{"compound": "amorphous Si29Al25Mg25La21 oxide", "method": "ML-r2SCAN", "remark": "a learned potential made the glass", "predicted gap with tail states [eV]": 4.27}
{"compound": "amorphous Ga43Si13Se44", "method": "ML-HSE06", "remark": "a learned potential made the glass", "predicted Eg (without band tails) [eV]": 2.30}
{"compound": "amorphous Si0.56Ti0.24Hf0.2OxNy (N/(N+O) = 0.37)", "method": "ML-r2SCAN", "remark": "a learned potential made the glass", "predicted gap with tail states [eV]": 2.12}
{"compound": "amorphous Si0.59Al0.23Mg0.1Ti0.08O1.785", "method": "ML-HSE06", "remark": "a learned potential made the glass", "predicted gap with tail states [eV]": 4.60}
{"compound": "amorphous Ga0.96Al0.04OxNy (N/(N+O) = 0.08)", "method": "ML-HSE06", "remark": "a learned potential made the glass", "predicted gap with tail states [eV]": 3.69}
{"compound": "amorphous Ga14Ge22Se46Te18", "method": "ML-HSE06", "remark": "a learned potential made the glass", "predicted Eg (without band tails) [eV]": 1.82}
{"compound": "amorphous As22Si13Se32S33", "method": "ML-r2SCAN+D3", "remark": "a learned potential made the glass", "predicted Eg (without band tails) [eV]": 2.12}
{"compound": "amorphous Al0.71Si0.16Ti0.13O1.645", "method": "ML-HSE06", "remark": "a learned potential made the glass", "predicted gap with tail states [eV]": 4.50}
{"compound": "amorphous Ga16Se58Si26", "method": "ML-r2SCAN+D3", "remark": "a learned potential made the glass", "predicted Eg (without band tails) [eV]": 2.08}
{"compound": "amorphous As26Ge27Se47", "method": "ML-r2SCAN+D3", "remark": "a learned potential made the glass", "predicted Eg (without band tails) [eV]": 1.49}
{"compound": "amorphous Ga14Ge9Te77", "method": "ML-HSE06", "remark": "a learned potential made the glass", "predicted Eg (without band tails) [eV]": 1.26}
{"compound": "amorphous Ge53Se47", "method": "ML-HSE06", "remark": "a learned potential made the glass", "predicted Eg (without band tails) [eV]": 1.73}
{"compound": "amorphous Ga86Mg14 oxide", "method": "ML-HSE06", "remark": "a learned potential made the glass", "predicted gap with tail states [eV]": 4.12}
{"compound": "amorphous Ge16Se4Te80", "method": "ML-r2SCAN+D3", "remark": "a learned potential made the glass", "predicted Eg (without band tails) [eV]": 0.95}
{"compound": "amorphous Ga6Ge19S59Se16", "method": "ML-r2SCAN+D3", "remark": "a learned potential made the glass", "predicted Eg (without band tails) [eV]": 2.02}
{"compound": "amorphous As83Li17 oxynitride with 24% N", "method": "ML-r2SCAN", "remark": "a learned potential made the glass", "predicted gap with tail states [eV]": 2.54}
{"compound": "amorphous As21Ga23Se56", "method": "ML-r2SCAN+D3", "remark": "a learned potential made the glass", "predicted Eg (without band tails) [eV]": 1.73}
{"compound": "amorphous Ta0.44Si0.36La0.2OxNy (N/(N+O) = 0.17)", "method": "ML-HSE06", "remark": "a learned potential made the glass", "predicted gap with tail states [eV]": 4.02}
{"compound": "amorphous As77Y23 oxynitride with 14% N", "method": "ML-HSE06", "remark": "a learned potential made the glass", "predicted gap with tail states [eV]": 3.89}
{"compound": "amorphous Y66Si34 oxynitride with 21% N", "method": "ML-r2SCAN", "remark": "a learned potential made the glass", "predicted gap with tail states [eV]": 3.46}
{"compound": "amorphous Si0.81Ta0.12Y0.07OxNy (N/(N+O) = 0.39)", "method": "ML-r2SCAN", "remark": "a learned potential made the glass", "predicted gap with tail states [eV]": 2.56}
{"compound": "amorphous S52Sb32Si16", "method": "ML-r2SCAN+D3", "remark": "a learned potential made the glass", "predicted Eg (without band tails) [eV]": 1.78}
{"compound": "amorphous Al0.45Mg0.3La0.25O1.35", "method": "ML-r2SCAN", "remark": "a learned potential made the glass", "predicted gap with tail states [eV]": 3.92}
{"compound": "amorphous Si0.73Ti0.12Al0.12Mg0.03O1.91", "method": "ML-r2SCAN", "remark": "a learned potential made the glass", "predicted gap with tail states [eV]": 3.30}